These calculated values have been blurred a little, so none is exact.

Entry for substitutional Mn on the Al or Ga site at the Al₀.₂₅Ga₀.₇₅As/GaAs(001) heterointerface (1.56×10¹⁴ per cm²): approximate r²SCAN partition energy E_part (in Al₀.₂₅Ga₀.₇₅As − in GaAs) = 0.14 eV.
The approximate HSE06 partition energy in Si₀.₅Ge₀.₅ relative to Ge for the Si₀.₅Ge₀.₅/Ge(001) heterojunction with an interfacial Ge or Si atom replaced by Zn (1.55×10¹⁴ per cm²) (remark: the alloy is an ordered stand-in) is 0.47 eV.
Turning to the Si₀.₇₅Ge₀.₂₅/Si(110) heterojunction with Cu incorporated interstitially at the interface (1.19×10¹⁴ per cm²) (remark: the alloy is an ordered stand-in), the approximate r²SCAN partition energy in Si₀.₇₅Ge₀.₂₅ relative to Si amounts to 0.10 eV.
Result for C in place of Ge or Si at the interface of Si0.75Ge0.25 on Si(110) (1.19×10¹⁴ per cm²) (remark: the alloy is an ordered stand-in), approximate HSE06 level, partition energy in Si₀.₇₅Ge₀.₂₅ relative to Si: about 0.03 eV.
Checked the approximate r²SCAN partition energy E_part (in In₀.₅Al₀.₅As − in InP) for substitutional Si on the Al or In site at the In₀.₅Al₀.₅As/InP(001) heterointerface (1.43×10¹⁴ per cm²) and got 0.2 eV.
The approximate HSE06 value of the partition energy E_part (in In₀.₅Ga₀.₅As − in InP) for substitutional Be on the Ga or In site at the In₀.₅Ga₀.₅As/InP(001) heterointerface (1.43×10¹⁴ per cm²) is -0.26 eV.
Turning to substitutional In on the Al or Ga site at the Al₀.₂₅Ga₀.₇₅N/GaN(0001) heterointerface (2.85×10¹⁴ per cm²), the approximate r²SCAN partition energy E_part (in Al₀.₂₅Ga₀.₇₅N − in GaN) amounts to about -0.1 eV.
Within the approximate HSE06 approximation, the partition energy E_part (in Al₀.₂₅Ga₀.₇₅N − in GaN) for F_i at the Al₀.₂₅Ga₀.₇₅N/GaN(0001) heterointerface (2.85×10¹⁴ per cm²) takes the value about -0.1 eV.
The entry for a substitutional Tl impurity (Ge or Si site) at the Si₀.₅Ge₀.₅-on-Si(111) interface (1.95×10¹⁴ per cm²) (remark: the alloy is an ordered stand-in) records the approximate r²SCAN partition energy in Si₀.₅Ge₀.₅ relative to Si as -0.3 eV.
The approximate r²SCAN result for the partition energy E_part (in In₀.₅Ga₀.₅P − in GaAs) of substitutional B on the Ga or In site at the In₀.₅Ga₀.₅P/GaAs(001) heterointerface (1.56×10¹⁴ per cm²) is about 0.0 eV.
The approximate HSE06 partition energy in Si₀.₅Ge₀.₅ relative to Si for a substitutional Tl impurity (Ge or Si site) at the Si₀.₅Ge₀.₅-on-Si(111) interface (1.95×10¹⁴ per cm²) (remark: the alloy is an ordered stand-in) is about -0.3 eV.
